Please note that all values here are machine-learned estimates of the indicated method's results, not actual calculations or measurements. Some random noise has been added.

Modelling a nearest-neighbor H_O–Na_Sn pair in rutile SnO2 with surrogate HSE06, one finds that the binding energy (positive if they attract) (between neutral defects) is about 2.1 eV.
Next is arsenic substituting for S with a vacancy on the S sublattice as its nearest neighbour in single-layer MoS2, where surrogate HSE06 puts the pair stabilization energy (energy saved by combining two neutral defects into a neutral complex) at about 1.41 eV.
Q: What is the surrogate HSE06 binding energy (positive if they attract) (between neutral defects) for the carbon-scandium pair (C_{i}–Sc_{i}) in GaAs? A: 2.4 eV.
In the case of substitutional chlorine on the oxygen site paired with fluorine in an interstitial position in C-type Y2O3, the binding energy of the complex for neutral defects (positive = bound) from surrogate HSE06 is about 4.0 eV.
Question: For Li on W's site next to interstitial vanadium in 2H-WSe2 (P63/mmc), what is the binding energy Eb (neutral pair from neutral constituents, isolated defects minus complex) in surrogate HSE06? Answer: 4.77 eV.
With surrogate HSE06, the binding energy of the complex (neutral pair from neutral constituents, positive if bound) for N on Te's site next to interstitial Pt in ZnTe (F-43m) is about 1.90 eV.
